Approximate values from a learned model for possibly hypothetical materials

At the ML-r2SCAN+rVV10 level, triclinic In3AsS6 in P1 shows an effective mass of a hole (m*h) of 1.3 m_e. According to ML-r²SCAN, rhombohedral Rb4La3BiO8 in R-3m has an effective mass of a hole (m*h) of 1.7 m_e. At the ML-r²SCAN level, CaSe2O7 in P-1 shows an effective mass of a hole (m*h) of 18 m_e. At the ML-r2SCAN+U level, tetragonal MgScGaO4 in P4122 shows an effective mass of a hole (m*h) of 3.2 m_e. According to ML-r²SCAN, triclinic La2O2(O2) in P-1 has an effective mass of a hole (m*h) of 3.1 m_e. According to ML-r²SCAN, tetragonal Ra3Y2O5F2 in I4/mmm has an effective mass of a hole (m*h) of 1.9 m_e. According to ML-r²SCAN, monoclinic KSrBiAsF7 in Cc has an effective mass of a hole (m*h) of 6 m_e. At the ML-r2SCAN+rVV10 level, triclinic Se10H7BF2N2Th2 in P-1 shows an effective mass of a hole (m*h) of 2.9 m_e. According to ML-r²SCAN, tetragonal LiY5S8 in I-4 has an effective mass of a hole (m*h) of 1.1 m_e. At the ML-r²SCAN level, orthorhombic LaRhGeO5 in Pbam shows an effective mass of a hole (m*h) of 3.2 m_e. At the ML-r2SCAN+rVV10 level, triclinic C8H8Cl2N4 in P-1 shows an effective mass of a hole (m*h) of 5 m_e. According to ML-r2SCAN+rVV10, monoclinic GdTl12Ga3I17 in P2/c has an effective mass of a hole (m*h) of 1.1 m_e. According to ML-r²SCAN, tetragonal LiBaAgGeS4 in I-4 has an effective mass of a hole (m*h) of 0.8 m_e. At the ML-r2SCAN+rVV10 level, Ge(BF4)2 in C2/m shows an effective mass of a hole (m*h) of 4 m_e. At the ML-r2SCAN+rVV10 level, rhombohedral KZn4As2P in R-3m shows an effective mass of a hole (m*h) of 0.5 m_e. At the ML-r2SCAN+rVV10 level, monoclinic KRbTiSe3 in C2/m shows an effective mass of a hole (m*h) of 2.0 m_e. At the ML-r²SCAN level, rhombohedral K4Ta3NbO12 in R-3m shows an effective mass of a hole (m*h) of 2.6 m_e. According to ML-r2SCAN+rVV10, monoclinic Sr3ScBi3 in C2/m has an effective mass of a hole (m*h) of 0.8 m_e. According to ML-r²SCAN, monoclinic NaBiWO4(SO4) in Pm has an effective mass of a hole (m*h) of 2.2 m_e. At the ML-r²SCAN level, Mg2InO4 in P1 shows an effective mass of a hole (m*h) of 7 m_e. At the ML-r²SCAN level, high-pressure hexagonal Li2CO3 shows an effective mass of a hole (m*h) of 2.4 m_e. At the ML-r²SCAN level, Sr3CaNb6O19 in P-1 shows an effective mass of a hole (m*h) of 5 m_e. According to ML-r2SCAN+U, trigonal BaNbVPdWO10 in P312 has an effective mass of a hole (m*h) of 4 m_e. According to ML-r2SCAN+rVV10, monoclinic C5H12MgCl3O in Cc has an effective mass of a hole (m*h) of 12 m_e. At the ML-r²SCAN level, CrBON in Pmc21 shows an effective mass of a hole (m*h) of 2.8 m_e. At the ML-r2SCAN+rVV10 level, triclinic C14H11N5 in P-1 shows an effective mass of a hole (m*h) of 7 m_e. At the ML-r2SCAN+U level, triclinic LuCoB2O6 in P-1 shows an effective mass of a hole (m*h) of 5 m_e. According to ML-r2SCAN+rVV10, monoclinic MnN2Cl2 in C2/m has an effective mass of a hole (m*h) of 6 m_e. According to ML-r²SCAN, monoclinic Cs4MgU3O12 in Cm has an effective mass of a hole (m*h) of 4 m_e. According to ML-r2SCAN+rVV10, monoclinic Ca8BeCd7S16 in P21/c has an effective mass of a hole (m*h) of 1.4 m_e. According to ML-r2SCAN+rVV10, monoclinic Ca3H4N4O in P21/c has an effective mass of a hole (m*h) of 2.7 m_e. At the ML model of a calculation of effective masses (r2SCAN on HSE06's structure, without spin-orbit coupling) level, orthorhombic TiAl3Ge2Te9 in P212121 shows a mean hole effective mass mh* of 2.6 m_e.